Estimates, from a fitted model

# ML-estimated bulk modulus B [gigapascals]; ML-estimated melting point [kelvin]
EuTe₂O₄F₃: 51 1019
Ni₀.₇Ge₀.₃: 181 1285
MgCr₂Se₄: 74 1541
Li₂₄Si₁₃₆ [Fd3̄m]: 84 1208
Ba₆Ge₅: 32.6 1245
SbH3C7NO5: 14.3 554
ScCoPO5: 109 1639
potassium calcium fluoride: 50 1409